Surrogate-model predictions

wurtzite GaN in P63mc, Cd on Ga's site next to Na on Ga's site / ML-predicted hybrid DFT (HSE06) / binding energy (positive if they attract) (Fermi level at the valence band's top): 0.58 eV
tetragonal OSn, Mn_{Sn}–Cu_{i} pair / ML-predicted hybrid DFT (HSE06) / binding energy (positive if they attract) (Mn_Sn(-1) + Cu_i(+1) → Mn_Sn–Cu_i(0)): 0.64 eV
HfO2 in P21/c, Fe migration by the interstitial mechanism, monoclinic, charge 0 / surrogate DFT (r2SCAN) / migration barrier: 2.28 eV
monoclinic Ga2O3, Cl_{O}–Li_{Ga} pair / ML-predicted hybrid DFT (HSE06) / binding energy (positive if they attract) (Cl_O(+1) + Li_Ga(0) → Cl_O–Li_Ga(+1)): 1.2 eV
orthorhombic N2OSi2 in #36, migration of the Ga interstitial, q = -1 / estimated DFT (r2SCAN) / migration barrier: 0.74 eV
HfSiO4 in I41/amd, In on Si's site next to Ti on Hf's site / surrogate hybrid DFT (HSE06) (remark: shallow levels aren't counted) / transition level above valence band (0/-1): 0.85 eV
quartz (O2Si) in #154, As_{O}–K_{i} pair / estimated hybrid DFT (HSE06) / binding energy (positive if they attract) (between neutral defects): 5.05 eV
zinc blende AsB in #216, migration of the vanadium interstitial, q = +1 / ML-estimated DFT (r2SCAN) / migration barrier: 1.71 eV
zinc blende Si0.5Ge0.5, Ag_{Ge}–Zn_{Ge} pair, an ordered alloy / surrogate hybrid DFT (HSE06) (remark: shallow levels aren't counted) / transition level above valence band (0/-1): 0.07 eV
monoclinic O2Zr in #14, Ti_{Zr}–W_{Zr} pair / ML-predicted hybrid DFT (HSE06) (remark: shallow levels aren't counted) / transition level above valence band (+2/+1): 3.04 eV
beta-N4Si3, P_{Si}–K_{i} pair / ML-hybrid DFT (HSE06) (remark: shallow levels aren't counted) / transition level below conduction band (-2/-4): 0.06 eV
alpha-quartz GeO2 in P3121, Cl on O's site next to La on Ge's site / estimated hybrid DFT (HSE06) / binding energy (positive if they attract) (Cl_O(+1) + La_Ge(-1) → Cl_O–La_Ge(0)): 1.46 eV